AlNbO4 (space group C2/m, no. 12), V(Al) migration, ion charge: 3, path: the easiest
functional: ML-HSE06 on a learned potential's paths
migration energy: 1.81 eV